Estimates, from a fitted model

For each compound: ML-estimated atomic volume [Å³ per atom]; ML-estimated formation enthalpy [eV/atom]; ML-estimated linear thermal expansion coefficient [10⁻⁶/K]; ML-estimated Debye temperature Θ_D [K]; ML-estimated melting point T_m [kelvin]
Cs2Re2IF9: 20.3 -2.40 25.4 152 739
Sr3Nb2CoSb2O14: 13.02 -2.58 9.8 434 1748
Ag2SbO3F: 14.10 -1.14 13.1 212 971
DyHfSi: 21.8 -0.73 8.9 282 2276
LiVCu2Se4: 23.2 -0.68 15.0 197 1058
YbSiIn: 22.7 -0.53 15.1 241 1296
Na4BaN2: 21.0 -0.17 25.9 272 908
RhGe2F7: 15.27 -2.22 19.4 227 608